bilayer Zr$_{5}$Sb$_{2}$S$_{4}$ / ML-r2SCAN+rVV10 (remark: this method failed a lab check) / reversible work of separation per unit interface area 0.398 J/m2
CaCu2O6 [P-31m] / ML-DFT (r2SCAN) / static k value 15.7